Surrogate-model predictions

| Crystal | Space group | Case | Theory | Binding energy (positive if they attract) (Al_Zr(-1) + O_i(-2) → Al_Zr–O_i(-3)) [eV] |
|---|---|---|---|---|
| monoclinic O2Zr | P21/c, no. 14 | oxygen–aluminum complex (O_i–Al_Zr) | ML-HSE | 0.05 |